Estimated by a model fitted to DFT

formula & space group & system & theory & remark & result \\
\hline
bixbyite In2O3 & Ia-3 & nearest-neighbor pair of Y on the In site and Ca substituting for In & surrogate HSE06 & - & binding energy when E_F lies at mid-gap 0.01 eV \\
4H-SiC & P63mc & N at a site normally held by Si adjacent to a single Sn atom replacing C & ML-predicted HSE06 & shallow levels aren't counted & 0/-1 transition level relative to the CBM (downward) 0.77 eV \\
θ-Al2O3 & - & -2 state of the Se interstitial & ML-estimated HSE06 & - & migration enthalpy 1.28 eV \\
HfO2 & Pca21 & interstitial Re diffusion, polar orthorhombic, charge +1 & ML-estimated HSE06 & - & energy barrier for diffusion (excluding formation) 2.77 eV \\
β-Si3N4 & - & C_N with a neighbouring V_N [0] & ML-estimated r2SCAN & - & diffusion barrier 5.04 eV \\
bulk 2H-MoS2 & - & C on S's site next to Mg on Mo's site & ML-predicted HSE06 & - & binding energy evaluated at the conduction band's bottom -0.58 eV \\
β-Ga2O3 & - & first-neighbour pair formed by one B atom in place of a host Ga atom and the Ga vacancy & surrogate HSE06 & - & complex binding energy for total charge -3 0.4 eV \\
HfSiO4 & I41/amd & complex of F substituting for O and S occupying one O site at nearest-neighbour separation & surrogate HSE06 & shallow levels aren't counted & transition level above valence band (+1/-1) 5.4 eV \\